Surrogate-model predictions

| compound | space group | system | method | result |
|---|---|---|---|---|
| c-silicon | - | Ga–Pd defect pair (Ga$_{\mathrm{Si}}$–Pd$_{\mathrm{Si}}$) | ML-estimated HSE06 hybrid DFT | binding energy of the complex (neutral pair from neutral constituents, positive if bound) 1.16 eV |
| α-alumina | R-3c | Se–Sn defect pair (Se$_{\mathrm{O}}$–Sn$_{\mathrm{Al}}$) | ML-HSE06 hybrid DFT | binding energy of the complex (Fermi level at the conduction band minimum, positive if bound) 0.58 eV |
| monoclinic InGaZnO$_4$ (IGZO) | P2/m | Lu–Sn defect pair (Lu$_{\mathrm{Zn}}$–Sn$_{\mathrm{In}}$), modeled as an ordered alloy | surrogate HSE06 hybrid DFT | binding energy of the complex (neutral pair from neutral constituents, positive if bound) -0.26 eV |
| α-calcium fluoride | - | Al–Li defect pair (Al$_{\mathrm{Ca}}$–Li$_{\mathrm{Ca}}$) | ML-estimated HSE06 hybrid DFT | binding energy of the complex (neutral pair from neutral constituents, positive if bound) 7.78 eV |
| α-quartz silica | P3$_2$21 | Ag–O defect pair (Ag$_{\mathrm{Si}}$–O$_{\mathrm{i}}$) | surrogate HSE06 hybrid DFT | binding energy of the complex (Ag$_{\mathrm{Si}}^{3-}$ + O$_{\mathrm{i}}^{2-}$ ⇌ (Ag$_{\mathrm{Si}}$-O$_{\mathrm{i}}$)$^{5-}$, positive if bound) -2.51 eV |
| C | Fd-3m | Ru on C's site next to interstitial C | ML-HSE06 hybrid DFT | binding energy of the complex (Ru$_{\mathrm{C}}^{2+}$ + C$_{\mathrm{i}}^{0}$ ⇌ (Ru$_{\mathrm{C}}$-C$_{\mathrm{i}}$)$^{2+}$, positive if bound) 2.87 eV |
| CuAu-I ordered GaInAs$_2$ | P-4m2 | Mg–Mn defect pair (Mg$_{\mathrm{In}}$–Mn$_{\mathrm{In}}$), modeled as an ordered alloy | estimated HSE06 hybrid DFT | binding energy of the complex (Mg$_{\mathrm{In}}^{-}$ + Mn$_{\mathrm{In}}^{0}$ ⇌ (Mg$_{\mathrm{In}}$-Mn$_{\mathrm{In}}$)$^{-}$, positive if bound) 0 eV |
| cubic indium phosphide | F-43m | B–W defect pair (B$_{\mathrm{In}}$–W$_{\mathrm{In}}$) | ML-estimated HSE06 hybrid DFT | binding energy of the complex (B$_{\mathrm{In}}^{0}$ + W$_{\mathrm{In}}^{+}$ ⇌ (B$_{\mathrm{In}}$-W$_{\mathrm{In}}$)$^{+}$, positive if bound) 0.07 eV |